Surrogate-model predictions

formula & space group & case & method & remark & result \\
\hline
litharge-type SnO & - & complex of As occupying one Sn site and an extra Co atom between lattice sites at nearest-neighbour separation & ML-HSE06 & - & binding energy of the neutral pair 0.98 eV \\
Hf0.5Zr0.5O2 in hafnia's polar orthorhombic form, with Hf and Zr in alternate (001) planes & - & Ta in place of one Hf atom paired with W in place of one Hf atom & ML-HSE06 & - & charge-conserving binding energy for Ta_Hf(0) + W_Hf(-1) → Ta_Hf–W_Hf(-1) 0.31 eV \\
wurtzite ZnO & - & N on O's site next to S on O's site & estimated HSE06 & shallow levels aren't counted & transition level above valence band (+3/+1) 0.54 eV \\
cassiterite (SnO2) & - & P_Sn-V_Sn pair & surrogate HSE06 & shallow levels aren't counted & transition level below conduction band (-2/-3) 0.58 eV \\
zinc-blende SiGe & F-43m & Ag on Ge's site next to interstitial H, an ordered alloy & ML-estimated HSE06 & shallow levels aren't counted & -1/-2 thermodynamic level (from VBM) 0.92 eV \\
WC-type TaN & - & vacancy-assisted K on Ta sites (with V_Ta) & ML-estimated r2SCAN & - & migration barrier 3.85 eV \\
monoclinic HfO2 & - & 1NN complex of the C_Hf substitutional defect with one Cu atom in an interstitial position & ML-estimated HSE06 & shallow levels aren't counted & (+3/+2) level measured from the valence band maximum 0.62 eV \\
ZnSe & - & W interstitial carrying total charge +2, zinc-blende & ML-estimated r2SCAN & - & activation energy for migration 1.11 eV \\
β-Ga2O3 & - & -3 state of the Re_Ga-V_Ga pair & ML-predicted r2SCAN & - & migration energy 2.54 eV \\
theta-Al2O3 & - & complex of As replacing an Al atom and a Li_i interstitial & ML-estimated HSE06 & - & binding energy of the complex formed via As_Al(+2) + Li_i(+1) → As_Al–Li_i(+3) -1.04 eV \\
Si2N2O & Cmc21 & Sr on Si's site next to interstitial K & ML-estimated HSE06 & - & binding energy of the pair in charge state 0 1.6 eV \\
zinc-blende InP & - & substitutional Si on the In site in the first coordination shell of substitutional Mo on the In site & ML-HSE06 & shallow levels aren't counted & E(+2/+1) − E_VBM 0.86 eV \\
In0.5Ga0.5As, with In and Ga in alternate (001) planes (the real alloy is mostly random) & - & Lu(i), q = +3 & estimated r2SCAN & - & diffusion barrier 1.34 eV \\
monoclinic ZrO2 & - & complex of I substituting for O and Ti substituting for Zr & estimated HSE06 & shallow levels aren't counted & ε(+3/+1) − E_V 0.81 eV \\
zinc-blende AlAs & - & interstitial H beside a missing Al atom & estimated HSE06 & shallow levels aren't counted & location of ε(-1/-2) above the valence band edge 1.31 eV \\
2H-AlN & - & complex of Sn substituting for Al and the C-on-N substitution at nearest-neighbour separation & estimated HSE06 & shallow levels aren't counted & transition level above valence band (0/-2) 5.26 eV \\
diamond cubic Si & Fd-3m & Na at an interstitial site paired with an interstitial F atom at nearest-neighbour distance & ML-predicted HSE06 & - & energy lowering upon pairing, F_i(+1) + Na_i(+1) → F_i–Na_i(+2) -0.15 eV \\
4H-SiC & P63mc & Na atom at an interstitial site next to a Si atom at an interstitial site & ML-predicted HSE06 & - & neutral-state association energy 1.5 eV \\
zinc-blende GaP & - & substitutional Sr on the Ga sublattice diffusing with a Ga vacancy carrying total charge -4 & ML-estimated HSE06 & - & long-range migration barrier 2.43 eV \\
zinc-blende GaAs & - & Zn_Ga-Fe_i pair & ML-predicted HSE06 & shallow levels aren't counted & transition level above valence band (+1/0) 0.01 eV \\
diamond (C) & - & Mg on C's site next to Sc on C's site & estimated HSE06 & - & reaction energy gain for Mg_C(+1) + Sc_C(+1) → Mg_C–Sc_C(+2) 6.02 eV \\
quartz-type GeO2 & - & nearest-neighbour pair of the C interstitial and In substituting for Ge & ML-predicted HSE06 & shallow levels aren't counted & transition level above valence band (+2/+1) 0.06 eV \\
cubic BN & - & 1NN complex of Ga occupying one B site with the H_i defect & ML-predicted HSE06 & shallow levels aren't counted & +1/-1 transition level relative to the CBM (downward) 1.93 eV \\
bixbyite In2O3 & - & single Cu interstitial in the first coordination shell of Al substituting for In & ML-estimated HSE06 & - & binding energy of the neutral pair 0.42 eV \\
β-Si3N4 & - & C_Si substitutional defect next to the Mg_Si substitutional defect & ML-estimated HSE06 & - & E_B (neutral) 1.6 eV \\
2H-WS2 & P63/mmc & nearest-neighbour configuration of Li at an interstitial site and Ga at a site normally held by W & ML-HSE06 & shallow levels aren't counted & location of ε(-1/-2) above the valence band edge 0.56 eV \\
zircon (ZrSiO4) & - & Ag on Si's site next to Hf on Si's site & ML-estimated HSE06 & shallow levels aren't counted & +2/+1 charge-state transition energy above the VBM 0.06 eV \\
wurtzite GaN & P63mc & one Be atom in an interstitial position adjacent to interstitial N & ML-predicted HSE06 & shallow levels aren't counted & position of the +3/+2 level above the VBM 0.14 eV \\
zinc-blende ZnTe & - & Na on the Zn sublattice and the N-on-Te substitution side by side & ML-estimated HSE06 & - & binding energy with pair and constituents neutral 0.34 eV \\
crystalline InGaZnO4, with Ga and Zn ordered in rows & - & substitutional Al on the In sublattice paired with Al on the In site & ML-HSE06 & - & binding energy in the neutral charge state -0.11 eV \\
CaF2 & Fm-3m & vacancy-mediated Cl diffusion, fluorite-type, on F's site, paired with a vacancy of F, charge +3 & ML-r2SCAN & - & migration barrier 1.85 eV \\
bulk 2H-MoS2 & - & La_Mo-V_S complex & ML-predicted HSE06 & - & defect-pair binding energy for La_Mo(+1) + v_S(0) → La_Mo–v_S(+1) 1.41 eV \\